{"formula": "tetragonal Hf5Te4", "sg": "I4/m", "xc": "ML-r2SCAN+rVV10, from the Fermi surface", "average unscreened plasma frequency [eV]": 2.6}
{"formula": "cubic ZnIrHfSc", "sg": "F-43m", "xc": "ML-r2SCAN", "bare plasma frequency ω_pl [eV]": 3.4}
{"formula": "tetragonal TaSc4N5", "sg": "I4/m", "xc": "ML-r2SCAN", "Drude plasma frequency calculated with r2SCAN [eV]": 5.2}
{"formula": "cubic ordered RuGa0.5Al0.5", "sg": "Fm-3m", "xc": "ML-r2SCAN", "bare plasma frequency ω_pl [eV]": 7.4}
{"formula": "tetragonal Pt2NiIn11Al22Ba3", "sg": "P-4m2", "xc": "ML-r2SCAN", "bare plasma frequency ω_pl [eV]": 3.5}
{"formula": "HfGe2Pd", "sg": "P4/mmm", "xc": "ML-r2SCAN", "bare plasma frequency ω_pl [eV]": 5.7}
{"formula": "orthorhombic SnGaS3", "sg": "Cmc21", "xc": "ML-r2SCAN+rVV10", "bare plasma frequency ω_pl [eV]": 2.2}
{"formula": "VMnIrRu", "sg": "F-43m", "xc": "ML-r2SCAN", "bare plasma frequency ω_pl [eV]": 2.5}
{"formula": "hexagonal ZnSiP2", "sg": "P-6m2", "xc": "ML-r2SCAN", "bare plasma frequency ω_pl [eV]": 1.4}
{"formula": "Sn4Ge2Sb", "sg": "R-3m", "xc": "ML-r2SCAN+rVV10", "bare plasma frequency ω_pl [eV]": 5.3}
{"formula": "tetragonal Y3Si2", "sg": "P4/mbm", "xc": "ML-r2SCAN+rVV10", "bare plasma frequency ω_pl [eV]": 2.4}
{"formula": "NpSc2NbIn3Ge2", "sg": "Amm2", "xc": "ML-r2SCAN", "bare plasma frequency ω_pl [eV]": 1.8}
{"formula": "HfV14W", "sg": "Cmmm", "xc": "ML-r2SCAN", "bare plasma frequency ω_pl [eV]": 4.5}
{"formula": "monoclinic CuZn26Ti12Y", "sg": "P21/m", "xc": "ML-r2SCAN", "bare plasma frequency ω_pl [eV]": 1.9}
{"formula": "orthorhombic Ag3Zr2Sc3", "sg": "Immm", "xc": "ML-r2SCAN", "bare plasma frequency ω_pl [eV]": 3.5}
{"formula": "tetragonal Pd2Ag2Mg5Ba4", "sg": "I4/m", "xc": "ML-r2SCAN", "bare plasma frequency ω_pl [eV]": 2.9}
{"formula": "rhombohedral Sn2HgAs2", "sg": "R-3m", "xc": "ML-r2SCAN+rVV10", "bare plasma frequency ω_pl [eV]": 5.3}
{"formula": "tetragonal FeMnSrC2", "sg": "I-4m2", "xc": "ML-r2SCAN", "bare plasma frequency ω_pl [eV]": 2.9}
{"formula": "tetragonal Pt9Zr2Al", "sg": "P4/mmm", "xc": "ML-r2SCAN", "bare plasma frequency ω_pl [eV]": 2.8}
{"formula": "Y5GaS5", "sg": "C2/m", "xc": "ML-r2SCAN", "bare plasma frequency ω_pl [eV]": 1.3}
{"formula": "Pt8Cd2Al", "sg": "C2/m", "xc": "ML-r2SCAN", "bare plasma frequency ω_pl [eV]": 3.4}
{"formula": "monoclinic Ga2PtLa8", "sg": "C2/m", "xc": "ML-r2SCAN", "bare plasma frequency ω_pl [eV]": 2.2}
{"formula": "monoclinic La5CaTe6", "sg": "C2/m", "xc": "ML-r2SCAN+rVV10", "bare plasma frequency ω_pl [eV]": 3.7}
{"formula": "orthorhombic RhGaNbFe", "sg": "Pmmm", "xc": "ML-r2SCAN", "bare plasma frequency ω_pl [eV]": 3.7}